Formula, Space group, Theory, Fermi-level DOS including spin-orbit effects [per eV per atom]
Sc12Ni6Pd, "Im-3, No. 204", ML-r2SCAN meta-GGA, 1.0
Ti6KBi, "P4/mmm, No. 123", ML-r2SCAN meta-GGA, 0.8